According to ML-HSE06 with spin–orbit coupling, MgSe0.875Te0.125/InAs0.4375P0.5625 on InP(001) (remark: this method failed a lab check) has a conduction band discontinuity ΔEc (positive if higher in the second layer) of -0.97 eV. According to ML-HSE06 with spin–orbit coupling, the junction between InₓGa₁₋ₓP (x = 0.5) and InₓAl₁₋ₓAs (x = 0.25), (001) orientation, at the in-plane lattice constant of InP (remark: this method failed a lab check) has a conduction band discontinuity ΔEc (positive if higher in the second layer) of 0.33 eV. According to ML-HSE06 with spin–orbit coupling, In0.3125Al0.125Ga0.5625As/In0.25Al0.1875Ga0.5625As on Al0.25Ga0.75As(001) (remark: this method failed a lab check) has a conduction band discontinuity ΔEc (positive if higher in the second layer) of 0.11 eV. At the ML-HSE06 with spin–orbit coupling level, the junction between Si and GaAs₁₋ₓPₓ (x = 0.0625), (001) orientation, at the in-plane lattice constant of GaAs (remark: this method failed a lab check) shows a conduction band discontinuity ΔEc (positive if higher in the second layer) of 0.65 eV. At the ML-HSE06 with spin–orbit coupling level, the junction between InₓGa₁₋ₓAs (x = 0.125) and GaAs₁₋ₓSbₓ (x = 0.375), (001) orientation, at the in-plane lattice constant of GaSb (remark: this method failed a lab check) shows a conduction band discontinuity ΔEc (positive if higher in the second layer) of 0.24 eV. According to ML-HSE06 with spin–orbit coupling, In0.25Al0.125Ga0.625N/Cd0.1875Zn0.8125O on GaN(0001) (remark: this method failed a lab check) has a conduction band discontinuity ΔEc (positive if higher in the second layer) of -0.31 eV. According to ML-HSE06 with spin–orbit coupling, the junction between InₓGa₁₋ₓP (x = 0.8125) and In₀.₆₈₇₅Al₀.₃₁₂₅As₀.₃₇₅P₀.₆₂₅, (001) orientation, at the in-plane lattice constant of GaAs (remark: this method failed a lab check) has a conduction band discontinuity ΔEc (positive if higher in the second layer) of 0.22 eV. At the ML-HSE06 with spin–orbit coupling level, the junction between InAs₁₋ₓPₓ (x = 0.5) and In₀.₂₅Ga₀.₇₅As₀.₄₃₇₅Sb₀.₅₆₂₅, (001) orientation, at the in-plane lattice constant of Al₀.₈₁₂₅Ga₀.₁₈₇₅Sb (remark: this method failed a lab check) shows a conduction band discontinuity ΔEc (positive if higher in the second layer) of 0.16 eV. At the ML-HSE06 with spin–orbit coupling level, the junction between ZnₓCd₁₋ₓSe (x = 0.1875) and In₀.₇₅Al₀.₂₅As₀.₁₂₅P₀.₈₇₅, (001) orientation, at the in-plane lattice constant of InP (remark: this method failed a lab check) shows a conduction band discontinuity ΔEc (positive if higher in the second layer) of 0.54 eV. At the ML-HSE06 with spin–orbit coupling level, In0.1875Al0.8125As/Al0.875Ga0.125As0.4375P0.5625 on Ge0.875Sn0.125(001) (remark: this method failed a lab check) shows a conduction band discontinuity ΔEc (positive if higher in the second layer) of -0.37 eV. At the ML-HSE06 with spin–orbit coupling level, the junction between Al₀.₄₃₇₅Ga₀.₅₆₂₅P₀.₆₈₇₅Sb₀.₃₁₂₅ and AlAs₁₋ₓPₓ (x = 0.25), (001) orientation, at the in-plane lattice constant of In₀.₃₇₅Al₀.₆₂₅As (remark: this method failed a lab check) shows a conduction band discontinuity ΔEc (positive if higher in the second layer) of -0.15 eV. According to ML-HSE06 with spin–orbit coupling, the junction between InP and Al₀.₂₅Ga₀.₇₅As₀.₃₇₅Sb₀.₆₂₅, (001) orientation, at the in-plane lattice constant of GaAs (remark: this method failed a lab check) has a conduction band discontinuity ΔEc (positive if higher in the second layer) of 0.43 eV. At the ML-HSE06 with spin–orbit coupling level, the junction between Ge₁₋ₓSnₓ (x = 0.0625) and Zn₀.₂₅Cd₀.₂₅Mg₀.₅S, (110) orientation, at the in-plane lattice constant of Ge (remark: this method failed a lab check) shows a conduction band discontinuity ΔEc (positive if higher in the second layer) of 0.20 eV. According to ML-HSE06 with spin–orbit coupling, In0.0625Al0.9375As0.3125Sb0.6875/AlP on InP(110) (remark: this method failed a lab check) has a conduction band discontinuity ΔEc (positive if higher in the second layer) of -0.41 eV. According to ML-HSE06 with spin–orbit coupling, the junction between AlAs₁₋ₓSbₓ (x = 0.6875) and ZnTe, (110) orientation, at the in-plane lattice constant of CdSe₀.₆₈₇₅Te₀.₃₁₂₅ (remark: this method failed a lab check) has a conduction band discontinuity ΔEc (positive if higher in the second layer) of 0.14 eV. According to ML-HSE06 with spin–orbit coupling, the junction between AlₓGa₁₋ₓAs (x = 0.375) and In₀.₄₃₇₅Al₀.₅₆₂₅As₀.₅P₀.₅, (001) orientation, at the in-plane lattice constant of GaSb (remark: this method failed a lab check) has a conduction band discontinuity ΔEc (positive if higher in the second layer) of 0.28 eV. At the ML-HSE06 with spin–orbit coupling level, the junction between Si₁₋ₓGeₓ (x = 0.40625) and ZnSe, (001) orientation, at the in-plane lattice constant of Si₀.₈₄Ge₀.₁₆ (remark: this method failed a lab check) shows a conduction band discontinuity ΔEc (positive if higher in the second layer) of 0.12 eV. At the ML-HSE06 with spin–orbit coupling level, the junction between AlAs₁₋ₓPₓ (x = 0.25) and HgₓZn₁₋ₓTe (x = 0.375), (001) orientation, at the in-plane lattice constant of GaAs (remark: this method failed a lab check) shows a conduction band discontinuity ΔEc (positive if higher in the second layer) of -0.01 eV. At the ML-HSE06 with spin–orbit coupling level, the junction between InₓGa₁₋ₓSb (x = 0.3125) and InAs, (110) orientation, at the in-plane lattice constant of InP (remark: this method failed a lab check) shows a conduction band discontinuity ΔEc (positive if higher in the second layer) of -0.61 eV. At the ML-HSE06 with spin–orbit coupling level, the junction between AlAs and AlAs₁₋ₓPₓ (x = 0.9375), (001) orientation, at the in-plane lattice constant of GaP (remark: this method failed a lab check) shows a conduction band discontinuity ΔEc (positive if higher in the second layer) of -0.11 eV. At the ML-HSE06 with spin–orbit coupling level, the junction between Si₁₋ₓGeₓ (x = 0.9375) and Si₁₋ₓGeₓ (x = 0.5625), (001) orientation, at the in-plane lattice constant of GaAs (remark: this method failed a lab check) shows a conduction band discontinuity ΔEc (positive if higher in the second layer) of -0.22 eV. At the ML-HSE06 with spin–orbit coupling level, Ge/Si0.875Ge0.09375Sn0.03125 on GaAs0.75Sb0.25(001) (remark: this method failed a lab check) shows a conduction band discontinuity ΔEc (positive if higher in the second layer) of -0.48 eV. According to ML-HSE06 with spin–orbit coupling, the junction between AlAs₁₋ₓSbₓ (x = 0.625) and Cd₀.₅₆₂₅Mg₀.₄₃₇₅S₀.₉₃₇₅Te₀.₀₆₂₅, (001) orientation, at the in-plane lattice constant of InP (remark: this method failed a lab check) has a conduction band discontinuity ΔEc (positive if higher in the second layer) of -0.64 eV. At the ML-HSE06 with spin–orbit coupling level, the junction between InP₁₋ₓSbₓ (x = 0.0625) and In₀.₆₈₇₅Al₀.₂₅Ga₀.₀₆₂₅As₀.₉₃₇₅Sb₀.₀₆₂₅, (110) orientation, at the in-plane lattice constant of InP₀.₉₃₇₅Sb₀.₀₆₂₅ (remark: this method failed a lab check) shows a conduction band discontinuity ΔEc (positive if higher in the second layer) of -0.03 eV. According to ML-HSE06 with spin–orbit coupling, In0.3125Ga0.6875As/In0.25Ga0.75As0.25Sb0.75 on InP(001) (remark: this method failed a lab check) has a conduction band discontinuity ΔEc (positive if higher in the second layer) of 0.48 eV. According to ML-HSE06 with spin–orbit coupling, In0.375Ga0.625As0.6875Sb0.3125/In0.8125Al0.1875As0.75P0.25 on In0.125Al0.875Sb(110) (remark: this method failed a lab check) has a conduction band discontinuity ΔEc (positive if higher in the second layer) of 0.14 eV. At the ML-HSE06 with spin–orbit coupling level, the junction between InₓGa₁₋ₓAs (x = 0.5) and In₀.₆₈₇₅Al₀.₃₁₂₅As₀.₆₂₅P₀.₃₇₅, (001) orientation, at the in-plane lattice constant of InP (remark: this method failed a lab check) shows a conduction band discontinuity ΔEc (positive if higher in the second layer) of 0.41 eV. At the ML-HSE06 with spin–orbit coupling level, the junction between GaAs and InAs₁₋ₓPₓ (x = 0.875), (001) orientation, at the in-plane lattice constant of InAs₀.₃₇₅P₀.₆₂₅ (remark: this method failed a lab check) shows a conduction band discontinuity ΔEc (positive if higher in the second layer) of 0.10 eV. At the ML-HSE06 with spin–orbit coupling level, the junction between AlₓGa₁₋ₓN (x = 0.1875) and InₓAl₁₋ₓN (x = 0.25), (101̄0) orientation, at the in-plane lattice constant of Al₀.₂₅Ga₀.₇₅N (remark: this method failed a lab check) shows a conduction band discontinuity ΔEc (positive if higher in the second layer) of -0.19 eV. At the ML-HSE06 with spin–orbit coupling level, the junction between In₀.₃₁₂₅Al₀.₆₈₇₅As₀.₅P₀.₅ and MgS, (001) orientation, at the in-plane lattice constant of AlAs (remark: this method failed a lab check) shows a conduction band discontinuity ΔEc (positive if higher in the second layer) of 0.28 eV. At the ML-HSE06 with spin–orbit coupling level, the junction between AlAs₁₋ₓPₓ (x = 0.4375) and AlAs₁₋ₓPₓ (x = 0.5), (110) orientation, at the in-plane lattice constant of In₀.₁₂₅Ga₀.₈₇₅P (remark: this method failed a lab check) shows a conduction band discontinuity ΔEc (positive if higher in the second layer) of 0.00 eV. According to ML-HSE06 with spin–orbit coupling, the junction between GaAs₁₋ₓSbₓ (x = 0.8125) and In₀.₆₂₅Al₀.₃₇₅As₀.₇₅Sb₀.₂₅, (110) orientation, at the in-plane lattice constant of InP (remark: this method failed a lab check) has a conduction band discontinuity ΔEc (positive if higher in the second layer) of -0.25 eV.